Learned estimates of DFT results (not first-principles results)

We ran ML-r2SCAN on Ag3LiSr2I6F2 [I4/mmm] and found that its mean electron effective mass is 0.32 electron masses.